Estimates, from a fitted model

Columns: ML-estimated energy gap [eV]; ML-estimated highest phonon frequency [cm-1]
chromium selenide bromide [Pmmn] is 1.3, 290
MoSr$_2$O$_5$ is 3.5, 890
SiI2 is 2.8, 370
ErCr2O4 is 2.5, 700
Cu$_2$TeI$_6$ is 1.5, 180
AlCdPSe is 2.5, 400
Al$_2$Mg$_7$Sr$_2$As$_6$O$_{27}$ is 5.5, 980
NaGa0.8Al0.2S2 is 3.5, 460
In0.32Ga0.68As0.67P0.33 is 1.5, 350
H$_7$C$_3$Br$_2$N$_2$ is 4.4, 3100
W$_{0.92}$Mo$_{0.08}$S$_2$ is 2.1, 460
Ca$_3$BiP$_3$O$_{12}$ is 4.1, 1100
NaTa$_3$Bi$_4$O$_{12}$ is 3.4, 830
Bi2S0.9Se0.1O10Te2 is 3.7, 1000
Te$_2$SbS$_{0.4}$Se$_{1.6}$I$_3$ is 1.2, 310
Cs2.95Sr0.05Sb is 1.4, 110